# Neural-network predictions for real and hypothetical materials

We ran ML-r2SCAN+rVV10 with HSE06 band edges on titanium dioxide (100) (P42/mnm)/monoclinic arsenic telluride (100) and found that its conduction offset (film less substrate) is -0.2 eV.
We ran ML-r2SCAN+rVV10 with HSE06 band edges on tetragonal InGaAs2 (100) [zincblende (110)]/hexagonal Al5C3N (0001) and found that its conduction offset (film less substrate) is -1.3 eV.
When rhombohedral NaErS2 (10-14)/tetragonal copper gallium diselenide (110), lattice match 2 is calculated with ML-r2SCAN+rVV10 with HSE06 band edges (remark: 4f levels left out), the conduction offset (film less substrate) is 0.5 eV.
When cubic cadmium sulfide (110)/tetragonal tristrontium silicate (110) is calculated with ML-r2SCAN+rVV10 with HSE06 band edges, the conduction offset (film less substrate) is -3.6 eV.
When F-43m AlAs(110) on F-43m CdSe(110) is calculated with ML-r2SCAN+rVV10 with HSE06 band edges, the conduction offset (film less substrate) is 1.2 eV.
We ran ML-r2SCAN+rVV10 with HSE06 band edges on P-43m Cu3TaSe4(110) on Pmn21 Ag3PSe4(010) and found that its conduction offset (film less substrate) is 1.3 eV.
We ran ML-r2SCAN+rVV10 with HSE06 band edges on monoclinic ScAl3N4 (010) [wurtzite (11-20)]/cubic Sc4C3 (110) and found that its conduction offset (film less substrate) is 1.1 eV.
We ran ML-r2SCAN+rVV10 with HSE06 band edges on orthorhombic thallium iodide (010)/tetragonal tin dioxide (100) and found that its conduction offset (film less substrate) is 2.2 eV.
When hexagonal gallium nitride (10-10)/orthorhombic silver sulfate (001), lattice match 2 is calculated with ML-r2SCAN+rVV10 with HSE06 band edges, the conduction offset (film less substrate) is 0.6 eV.
We ran ML-r2SCAN+rVV10 with HSE06 band edges on Pnma La2TiO5(100) on I4/mmm K2HgO2(001), fit 2 and found that its conduction offset (film less substrate) is 1.5 eV.
When hexagonal aluminum nitride (10-10)/rhombohedral LaSb5O12 (10-14) is calculated with ML-r2SCAN+rVV10 with HSE06 band edges, the conduction offset (film less substrate) is 2.0 eV.
When cubic rubidium calcium fluoride (110)/tetragonal cadmium germanium arsenide (101) is calculated with ML-r2SCAN+rVV10 with HSE06 band edges, the conduction offset (film less substrate) is 2.9 eV.
We ran ML-r2SCAN+rVV10 with HSE06 band edges on chalcopyrite silver aluminum telluride (110)/orthorhombic ceria (110) and found that its conduction offset (film less substrate) is 0.9 eV.
When monoclinic strontium pyroborate (100)/tetragonal zinc silicon arsenide (110) is calculated with ML-r2SCAN+rVV10 with HSE06 band edges, the conduction offset (film less substrate) is 1.2 eV.
We ran ML-r2SCAN+rVV10 with HSE06 band edges on cubic zinc sulfide (110)/olivine-type calcium orthogermanate (100) and found that its conduction offset (film less substrate) is -0.6 eV.
We ran ML-r2SCAN+rVV10 with HSE06 band edges on orthorhombic lead bromide (100)/orthorhombic disilicon dinitride oxide (110) and found that its conduction offset (film less substrate) is -3.1 eV.
When orthorhombic yttrium fluoride (101)/trigonal GST (0001), lattice match 2 is calculated with ML-r2SCAN+rVV10 with HSE06 band edges, the conduction offset (film less substrate) is 4.1 eV.
When hexagonal BaAgP (0001)/trigonal tellurium (10-10) is calculated with ML-r2SCAN+rVV10 with HSE06 band edges, the conduction offset (film less substrate) is 0.6 eV.
When P213 RuSi(100) on F-43m SiC(110) is calculated with ML-r2SCAN+rVV10 with HSE06 band edges, the conduction offset (film less substrate) is -0.2 eV.
We ran ML-r2SCAN+rVV10 with HSE06 band edges on R-3c Ba3W2O9(11-20) on C2/c CaAl4O7(100) and found that its conduction offset (film less substrate) is -0.7 eV.
We ran ML-r2SCAN+rVV10 with HSE06 band edges on R3m GeTe(11-20) on F-43m InP(110) and found that its conduction offset (film less substrate) is 0.3 eV.
When cubic beryllium sulfide (110)/orthorhombic strontium hafnate (101), lattice match 2 is calculated with ML-r2SCAN+rVV10 with HSE06 band edges, the conduction offset (film less substrate) is -0.4 eV.
We ran ML-r2SCAN+rVV10 with HSE06 band edges on zinc-blende zinc telluride (100)/rhombohedral cadmium cyanamide (11-20) and found that its conduction offset (film less substrate) is -0.3 eV.
We ran ML-r2SCAN+rVV10 with HSE06 band edges on cubic SiGe (110)/cubic cesium lead chloride (110) and found that its conduction offset (film less substrate) is 0.2 eV.
We ran ML-r2SCAN+rVV10 with HSE06 band edges on columbite calcium metaniobate (100)/rhombohedral strontium cyanamide (01-12) and found that its conduction offset (film less substrate) is -0.5 eV.
When P63mc GaN(10-10) on P-3m1 Tm2O2S(0001) is calculated with ML-r2SCAN+rVV10 with HSE06 band edges (remark: 4f levels left out), the conduction offset (film less substrate) is -0.8 eV.
We ran ML-r2SCAN+rVV10 with HSE06 band edges on Pm-3m KTaO3(100) on Pbam Pb3O4(100) and found that its conduction offset (film less substrate) is 1.0 eV.
When orthorhombic LaAsTe (001)/orthorhombic AlInN2 (110) [wurtzite (10-10)], lattice match 2 is calculated with ML-r2SCAN+rVV10 with HSE06 band edges, the conduction offset (film less substrate) is -0.1 eV.
We ran ML-r2SCAN+rVV10 with HSE06 band edges on β-PbF2 (111)/titanium dioxide (101) (I41/amd) and found that its conduction offset (film less substrate) is 1.8 eV.
When 6H SiC(0001)B on Fm-3m CaF2(111) is calculated with ML-r2SCAN+rVV10 with HSE06 band edges, the conduction offset (film less substrate) is -1.2 eV.
We ran ML-r2SCAN+rVV10 with HSE06 band edges on hexagonal barium nickelate (11-20)/hexagonal tungsten diselenide (0001) and found that its conduction offset (film less substrate) is -0.1 eV.
When orthorhombic germanium selenide (001)/trigonal tellurium (10-10) is calculated with ML-r2SCAN+rVV10 with HSE06 band edges, the conduction offset (film less substrate) is 0.8 eV.